Estimates from a network trained on simulations for possibly hypothetical materials (not calculations)

TiPbS(001) (space group P4/nmm) by ML-r2SCAN → electron work function 4.11 eV
glassy ZrO2–TiO2–SiO2 (64 mol% ZrO2, 19 mol% TiO2, 17 mol% SiO2) by ML-r2SCAN with HSE06's shift (remark: a learned potential made the glass; this method failed a lab check) → predicted optical band gap Eg from the Tauc plot 4.48 eV
Cs2KYSb2 (space group Ibam) by ML-HSE06 → predicted band gap 1.78 eV
La3Cu3Bi4 (space group I-43d), antisite Cu on the La sublattice, in the growth environment that most promotes this defect by ML-r2SCAN+rVV10 with HSE06 band edges (remark: further charges may be stable) → E_form (EF at midgap) 2.08 eV
trigonal Tm2O2S(0001) with a cubic InP(110) overlayer, lattice match 2 by ML-r2SCAN+rVV10 (remark: this method failed a lab check) → W_sep 0.47 J m-2
La6CuRu (space group Pbca) by ML-r2SCAN → predicted band gap 0.00 eV
Sc2Pd4Mg3 (space group P-3m1) by ML-r2SCAN → predicted band gap 0.00 eV
Ba2S3 (space group C2/c) by ML-r2SCAN+rVV10 → ε(0) 12.8
Ca3Au on α-Ga2O3(0001) by ML-r2SCAN with HSE06 band edges (remark: this method failed a lab check) → Schottky barrier Φn -0.03 eV
GaAlN2 (space group I-42d), Mg on Al's site by ML-r2SCAN with HSE06 band edges (remark: further charges may be stable) → (0/1−) level relative to the valence band maximum 0.83 eV
germanium-silicon-tellurium-selenium glass (30 at.% Ge, 19 at.% Si, 25 at.% Te and 26 at.% Se) by ML-r2SCAN+rVV10 (remark: a learned potential made the glass) → formation energy per atom (E_form) -0.07 eV/atom
Sn-Zn-Al-O glass (cation ratio Sn:Zn:Al = 53:26:21) by ML-r2SCAN+rVV10 (remark: a learned potential made the glass) → mass density 5.83 g/cm3
BiScCrO7(10-10) (space group P-3), from the bulk band edges by ML-r2SCAN → ionization potential (IP) 8.95 eV
La (lanthanum) (space group P63/mmc), antimony dissolved at low concentration by ML-r2SCAN → dissolution energy from the elemental solute -2.39 eV
FrRb3P4Pd2 (space group P3m1) by ML-r2SCAN+rVV10 → effective mass of electrons 0.86 m0
TiAg7(331) (space group Fm-3m) by ML-r2SCAN → surface energy γ 1.17 J m-2
Au(001)–YOF(0001) (rhombohedral oxyfluoride type) interface by ML-r2SCAN+rVV10 with HSE06 band edges → Schottky barrier Φn 3.90 eV
Mo4Pd13 (space group C2/m), Pd diffusing interstitially, path: the easiest by ML-r2SCAN on a learned potential's paths → activation barrier for hopping 0.45 eV
rhombohedral InGaZnO4(11-20) with a hexagonal PtSn(10-11) overlayer by ML-r2SCAN+rVV10 (remark: this method failed a lab check) → W_sep 1.41 J m-2
Ca3Ru gate electrode on ZrO2 by ML-r2SCAN (remark: a learned potential made the glass) → W_sep (unrelaxed) 3.11 J m-2
IGZO glass (Ga:In:Zn = 37:35:28) by ML-r2SCAN (remark: a learned potential made the glass) → static relative permittivity 13.7
CsYSeS(11-20) (space group P63mc) by ML-r2SCAN+rVV10 → ionization potential (IP) 4.38 eV
ErMo2C3 (space group C2/m) by ML-r2SCAN → Drude plasma energy ħΩ_p 3.03 eV
Hf3Pt4Bi4(211) (space group I-42m) by ML-r2SCAN → surface energy γ 1.27 J m-2
Ni3Rh3Ir2(201) (space group C2/m) by ML-r2SCAN → electron work function 4.87 eV
ZnxCd1−xSe (x = 0.6875)–HgxMg1−xS (x = 0.5) heterointerface on GaAs(001) by ML-HSE06 + SOC (remark: this method failed a lab check) → hole barrier from the first layer into the second layer 0.64 eV
bismuth-germanium-selenium glass (16 at.% Bi, 18 at.% Ge and 66 at.% Se) by an ML model of a learned potential → mass density 4.53 g/cm3
Na3HgBi (space group R3m) by ML-r2SCAN → average lattice thermal conductivity κL at 300 K without isotope scattering (Boltzmann transport equation, r2SCAN) 0.52 W/(m·K)
stack of two Cd(OH)2 monolayers by ML-r2SCAN+rVV10 (remark: this method failed a lab check) → work of separation W_sep 0.549 J m-2
Ba2YBiO6 (space group R-3), Ho at the Y position, in the growth environment that most promotes this defect by ML-r2SCAN with HSE06 band edges (remark: further charges may be stable) → E_form (EF at midgap) -0.06 eV
Sr4Sc3Te3As3P2 (space group Cm) by ML-r2SCAN+D4 → E_f -1.47 eV/atom
Ca4Al15Ag3Sn6Rh7 (space group Fmmm) by ML-r2SCAN → rigidity modulus 46.3 GPa